Values estimated by a neural network for real and hypothetical materials (not first-principles results)

formula  space group  functional  shear modulus [GPa]
tetragonal LiSiCN  I-42m, No. 121  ML-r²SCAN  98